Surrogate-model predictions

Task: estimate the ML-r2SCAN+rVV10 result for V(110) on Sb2O3(100) (valentinite structure) (remark: this method failed a lab check: a work of adhesion's change between two substrates).
Answer: work of separation 1.1 J/m²

Task: estimate the ML-r2SCAN+rVV10 result for tetragonal TiAl(101) grown on NaCl-type HoS(100).
Answer: work of separation 1.7 J/m²

Task: estimate the ML-r2SCAN+rVV10 result for tetragonal BaCu₂O₂(001) grown on trigonal Nd₂O₂Se(011̄1).
Answer: work of separation 1.1 J/m²

Q: What does ML-r2SCAN+rVV10 give for orthorhombic CaBr₂(010) grown on rhombohedral NaScO₂(101̄4)?
A: The work of separation is 0.4 J/m².

Task: estimate the ML-r2SCAN+rVV10 result for cubic SrPd₂(110) grown on orthorhombic Nb₂B₃(010).
Answer: work of separation 3.2 J/m²

Q: What does ML-r2SCAN+rVV10 give for a CoAl(110) coating on spinel-type MgGa₂O₄(001) (remark: this method failed a lab check: a work of adhesion's change between two substrates)?
A: The work of separation is 0.9 J/m².

Task: estimate the ML-r2SCAN+rVV10 result for monoclinic NbAs₂(201̄) grown on NaCl-type LuN(100) (remark: this method failed a lab check: work of separation).
Answer: work of separation 1.3 J/m²

Q: What does ML-r2SCAN+rVV10 give for hexagonal Ti(0001) grown on hexagonal WC(101̄1)?
A: The work of separation is 5.4 J/m².

Q: What does ML-r2SCAN+rVV10 give for P-3m1 Ta2C(10-10) on Ibam Ba2ZnBi2(010) (remark: this method failed a lab check: work of separation)?
A: The work of separation is 1.5 J/m².

Q: What does ML-r2SCAN+rVV10 give for α-Ti₃SiC₂(0001) grown on TiSi₂(001) (Fddd)?
A: The work of separation is 4.2 J/m².

Q: What does ML-r2SCAN+rVV10 give for hexagonal AlB₂(0001) grown on rhombohedral InSe(0001) (remark: this method failed a lab check: work of separation)?
A: The work of separation is 0.4 J/m².

Q: What does ML-r2SCAN+rVV10 give for half-Heusler YPtSb(110) grown on rhombohedral SrZrN₂(101̄4)?
A: The work of separation is 1.1 J/m².

Q: What does ML-r2SCAN+rVV10 give for a Tl(0001) coating on TaN-terminated TaN(101̄1) (tungsten carbide type) (remark: this method has passed no lab check, and failed one on pairs that react)?
A: The work of separation is 1.5 J/m².

Q: What does ML-r2SCAN+rVV10 give for monoclinic Nb₂Se₃(101̄) grown on CsCl-type VTc(110)?
A: The work of separation is 2.2 J/m².

Q: What does ML-r2SCAN+rVV10 give for P42/mnm ZnF2(110) on Pnma GeS(100)?
A: The work of separation is 0.4 J/m².

Q: What does ML-r2SCAN+rVV10 give for D03 LaMg₃(110) grown on cubic YN(100) (remark: this method failed a lab check: work of separation)?
A: The work of separation is 1.2 J/m².

Task: estimate the ML-r2SCAN+rVV10 result for P4/nmm BaHI(001) on Cmce KO(010).
Answer: work of separation 0.3 J/m²

Task: estimate the ML-r2SCAN+rVV10 result for rhombohedral LaAlO₃(101̄4) grown on orthorhombic perovskite BaPbO₃(100).
Answer: work of separation 1.8 J/m²

Q: What does ML-r2SCAN+rVV10 give for orthorhombic Sr₂PdO₃(001) grown on hexagonal CdS(0001)A?
A: The work of separation is 0.8 J/m².

Task: estimate the ML-r2SCAN+rVV10 result for rhombohedral PdCoO₂(0001) grown on orthorhombic MoP₂(111).
Answer: work of separation 4.4 J/m²

Q: What does ML-r2SCAN+rVV10 give for rhombohedral KHoS₂(0001) grown on β-Mg₂Si(111)?
A: The work of separation is 0.3 J/m².

Task: estimate the ML-r2SCAN+rVV10 result for I4/mcm Mo5Ge3(100) on I4/mmm In(001).
Answer: work of separation 1.8 J/m²

Task: estimate the ML-r2SCAN+rVV10 result for hexagonal Tb(101̄0) grown on hexagonal YCu₅(101̄0).
Answer: work of separation 2.8 J/m²

Q: What does ML-r2SCAN+rVV10 give for NiAl(110) on PbWO4(101) (scheelite structure) (remark: this method failed a lab check: a work of adhesion's change between two substrates)?
A: The work of separation is 0.7 J/m².